ML estimates for known or invented materials:

When the junction between InxGa1−xAs (x = 0.9375) and In0.25Al0.0625Ga0.6875As on InAs(110) is calculated with ML-HSE06 + SOC (remark: this method failed a lab check), the band offset VBM(In0.9375Ga0.0625As) − VBM(In0.25Al0.0625Ga0.6875As) is -0.2 eV. We ran ML-HSE06 + SOC on the junction between GaAs and MgS0.5625Se0.3125Te0.125 on GaAs(001) (remark: this method failed a lab check) and found that its band offset VBM(GaAs) − VBM(MgS0.5625Se0.3125Te0.125) is 1.4 eV. When the junction between InAs1−xPx (x = 0.125) and In0.8125Ga0.1875As0.375P0.625 on InAs0.625P0.375(001) is calculated with ML-HSE06 + SOC (remark: this method failed a lab check), the band offset VBM(InAs0.875P0.125) − VBM(In0.8125Ga0.1875As0.375P0.625) is 0.1 eV. When Ga0.875Al0.125As/GaSb on InSb(001) is calculated with ML-HSE06 + SOC (remark: this method failed a lab check), the band offset VBM(Ga0.875Al0.125As) − VBM(GaSb) is -0.1 eV. When the junction between In0.1875Al0.1875Ga0.625As and Al0.9375Ga0.0625As0.75P0.25 on GaAs(001) is calculated with ML-HSE06 + SOC (remark: this method failed a lab check), the band offset VBM(In0.1875Al0.1875Ga0.625As) − VBM(Al0.9375Ga0.0625As0.75P0.25) is 0.6 eV. We ran ML-HSE06 + SOC on the junction between In0.1875Ga0.8125P0.8125Sb0.1875 and In0.25Al0.75As0.125P0.875 on GaAs(110) (remark: this method failed a lab check) and found that its band offset VBM(In0.1875Ga0.8125P0.8125Sb0.1875) − VBM(In0.25Al0.75As0.125P0.875) is 0.7 eV. We ran ML-HSE06 + SOC on the junction between AlAs and InxGa1−xP (x = 0.6875) on Hg0.3125Mg0.6875S(110) (remark: this method failed a lab check) and found that its band offset VBM(AlAs) − VBM(In0.6875Ga0.3125P) is -0.1 eV. We ran ML-HSE06 + SOC on the junction between ZnS0.25Se0.375Te0.375 and In0.25Al0.25Ga0.5As on In0.375Ga0.625As(001) (remark: this method failed a lab check) and found that its band offset VBM(ZnS0.25Se0.375Te0.375) − VBM(In0.25Al0.25Ga0.5As) is -0.4 eV. When the junction between InAs and AlxGa1−xAs (x = 0.625) on In0.375Ga0.625P(110) is calculated with ML-HSE06 + SOC (remark: this method failed a lab check), the band offset VBM(InAs) − VBM(Al0.625Ga0.375As) is 0.8 eV. We ran ML-HSE06 + SOC on In0.375Ga0.625As0.75P0.25/In0.375Ga0.625P on GaAs(001) (remark: this method failed a lab check) and found that its band offset VBM(In0.375Ga0.625As0.75P0.25) − VBM(In0.375Ga0.625P) is 0.5 eV. We ran ML-HSE06 + SOC on the junction between GaAs1−xSbx (x = 0.75) and In0.75Ga0.25As0.4375Sb0.5625 on InP0.5Sb0.5(110) (remark: this method failed a lab check) and found that its band offset VBM(GaAs0.25Sb0.75) − VBM(In0.75Ga0.25As0.4375Sb0.5625) is 0.2 eV. We ran ML-HSE06 + SOC on the junction between InAs1−xPx (x = 0.875) and InxAl1−xAs (x = 0.25) on In0.9375Ga0.0625P(001) (remark: this method failed a lab check) and found that its band offset VBM(InAs0.125P0.875) − VBM(In0.25Al0.75As) is 0.0 eV.